Estimated by a model fitted to DFT

| crystal | functional | remark | W_sep [J m-2] |
|---|---|---|---|
| Sb(0001)/Si-terminated caesium chloride-type RuSi(111) | ML-predicted r2SCAN+rVV10 | this method has passed no lab check, and failed one on pairs that react | 0.83 |